Estimates, from a fitted model

For each compound: ML-estimated characteristic Debye temperature [K]; ML-estimated enthalpy of formation [eV per atom]; ML-estimated thermal conductivity k [W/(m K)]; ML-estimated melting point [kelvins]
TbV2BiTe8 = 160 -0.54 0.74 1149
MgCo2As2 = 320 -0.39 16.0 1293
TaSe1.32Te0.68 = 170 -0.75 4.98 1505
Co5(SiSb)2 = 380 -0.31 9.9 1352
CaSb5 = 190 -0.36 8.2 810
AlPt2Rh2BiAs2 = 240 -0.53 8.6 1335
OSb3 = 210 -0.51 1.67 846
TmZrGe3 = 340 -0.80 13.4 1740